These calculated values have been blurred a little, so none is exact

Compound	System	Functional	CBM-referenced depth of ε(+2/+1) [eV]
monoclinic HfO2	lutetium substituting for hafnium next to titanium substituting for hafnium	approximate HSE06	5.16